# Neural-network predictions for materials that may not exist

compound, space group, system, functional, remark, result
Al3Cl24Na8Rb4Sb, R3, -, ML-r2SCAN+rVV10 shifted to the HSE06 gap, -, V-number 29.9
cadmium(II) sulfide, F-43m, "Cl-for-S substitution, under the most favorable growth conditions for the defect", ML-r2SCAN+rVV10 with HSE06 band edges, further charges may be stable, formation energy at the VBM for charge state 0 0.76 eV
SSc2Te2, Imm2, -, ML-r2SCAN+rVV10, -, crystal binding energy relative to isolated atoms 4.92 eV per atom
AlGaSSe, R3m, -, ML-r2SCAN, -, index of refraction 2.43
CoCr3Pr2, P6_3/mmc, -, ML-r2SCAN, 4f moments left out, net spin moment 0.001 μB/atom
Ca5SSi4, Cm, -, ML-r2SCAN, -, mass per unit volume 2.37 g/cm³
C5H5AgClN5O4, P-1, -, ML-r2SCAN+rVV10, -, single-crystal elastic constant C44 9.4 GPa
AsBaPt2Sn, P2_1/m, -, ML-r2SCAN, -, wavelength at the reflectance minimum 416 nm
Ca5F30Mg3Sr5Zn2, P-1, -, ML-r2SCAN+rVV10, -, estimated Eg^dir 6.66 eV
NiWO4, Cmmm, -, ML-r2SCAN+U, -, ∂Eg/∂p -18 meV/GPa
Sr3AlFeWO9, P21/c, -, ML-r2SCAN, -, index of refraction 2.17
FPaPuO6, Imma, -, ML-r2SCAN, -, estimated energy gap including spin-orbit interaction 0.48 eV
bismuth trioxide, C2/m, Ga-for-Bi substitution, "ML-r2SCAN, against HSE06's band edges", -, deepest defect level measured from the nearest band edge 0.71 eV
Cs2TlMn2Cl7, I4/mmm, -, ML-r2SCAN+rVV10 shifted to the HSE06 gap, -, RI at 589 nm (polarization ⊥ c) 1.82
O2Rb6Te, P31m, -, ML-r2SCAN+rVV10, -, electron effective mass along the c axis 0.37 m0
O2SZn3, Cc, -, ML-r2SCAN, -, largest shear component of the piezoelectric strain tensor 8.7 pC/N
AmCl6Fr2Li, Fm-3m, -, ML-r2SCAN+rVV10 shifted to the HSE06 gap, -, 589 nm refractive index 1.73
MgCdS2, Pna21, -, ML-r2SCAN, -, ν of the strongest IR band 312 1/cm
F2O5SrTeW, P2_1/c, -, ML-r2SCAN, -, equivalent Debye temperature for the first phonon frequency moment 638 K
Cu2Ge3Ni9U3, P-3m1, -, ML-r2SCAN, -, single-crystal elastic constant C44 43.3 GPa
RbZnScF6, Imma, -, ML-r2SCAN shifted to the HSE06 gap, -, direct optical absorption onset E_onset at 1 μm⁻¹ 7.91 eV
germanium triphosphide, Pmmn, -, ML-r2SCAN, -, imaginary part of the interband dielectric function at 1.25 eV 7.2
Ni4Pt8Y, I4/mmm, -, ML-r2SCAN, -, crystal binding energy relative to isolated atoms 5.62 eV per atom
Co3Cu5In16, P4/mmm, -, ML-r2SCAN, -, real part ε1 of the complex permittivity for 633 nm light -9.9